crystal & space group & case & theory & remark & result \\
\hline
SrY3Mg4 & #123 & - & ML-DFT-r2SCAN & - & wavelength of the dip in reflectivity 498 nm \\
Cd3SiAs2S2 & #225 & As-on-Cd antisite, in the growth that favours it most & ML-r²SCAN with HSE06 band edges & further charges may be stable & formation energy in the +2 charge state with the Fermi level at the valence band maximum 0.60 eV \\
Sr4Ti3O10 & #42 & - & ML-DFT-r2SCAN & - & 66 component of the elastic stiffness tensor in Voigt notation 83.5 GPa \\
MgPt2Au & #63 & - & ML-r²SCAN+rVV10 & - & mass per unit volume 16.1 g/cm3 \\
Ca2Pt4P3 & #119 & - & ML-DFT-r2SCAN & probably metallic, and in good metals electrons carry most of the heat & glass limit of κ_lat 0.637 W/m-K \\
PbGeSe2 & Pm & - & ML-DFT-HSE06 & - & electronic polarizability 20.3 Å³ per formula unit \\
Fm-3m YSb(100)/P-3m1 SrZn2P2(0001) interface & - & - & ML-r²SCAN+rVV10 & - & shortest film–substrate distance 2.70 Å \\
La2TiCr2Cu2S9 & #1 & - & ML-DFT-r2SCAN & - & estimated rate of change of the minimum vertical gap with the natural logarithm of volume 0.15 eV \\